| Compound | Theory | Remark | Electron barrier [eV] |
|---|---|---|---|
| P63/mmc NiAs(10-10) on P-3m1 BaMg2P2(0001) | ML-r2SCAN+rVV10 with HSE06 band edges | this method failed a lab check | 0.77 |
| face-centered cubic Al (111)/zircon-type YVO4 (100) Schottky contact | ML-r2SCAN+rVV10 with HSE06 band edges | this method failed a lab check | 0.34 |
| face-centered cubic Pt (110)/orthorhombic SrSi6N8 (010) Schottky contact | ML-r2SCAN+rVV10 with HSE06 band edges | this method failed a lab check | 3.02 |
| Pm-3m BaNbO3(100) on F-43m ScPdSb(100) | ML-r2SCAN+rVV10 with HSE06 band edges | this method failed a lab check | 0.39 |
| Im-3m Ra(100) on C2/c SrGeO3(11-1) | ML-r2SCAN+rVV10 with HSE06 band edges | this method failed a lab check | 0.19 |
| trigonal Ag2F (10-10)/rhombohedral KNdTe2 (10-11) Schottky contact, coincidence cell 2 | ML-r2SCAN+rVV10 with HSE06 band edges | this method failed a lab check; 4f levels left out | 1.09 |
| hexagonal Ti2GaC (0001)/cubic BAs (110) Schottky contact | ML-r2SCAN+rVV10 with HSE06 band edges | this method failed a lab check | 1.19 |
| C15 PrPt2 (100)/cubic MgSe (100) Schottky contact | ML-r2SCAN+rVV10 with HSE06 band edges | this method failed a lab check; 4f levels left out | 0.68 |
| orthorhombic CuSe2 (001)/tetragonal Na2HgO2 (001) Schottky contact | ML-r2SCAN+rVV10 with HSE06 band edges | this method failed a lab check | 2.27 |
| body-centered cubic Mo (110)/tetragonal InGaP2 (100) [zincblende (110)] Schottky contact | ML-r2SCAN+rVV10 with HSE06 band edges | this method failed a lab check | 0.59 |
| β-Ta2N (10-10)/chalcopyrite AgInTe2 (001) Schottky contact | ML-r2SCAN+rVV10 with HSE06 band edges | this method failed a lab check | 0.37 |
| C2/m TaSb2(001) on Pm-3m KMgF3(100), fit 2 | ML-r2SCAN+rVV10 with HSE06 band edges | this method failed a lab check | 3.20 |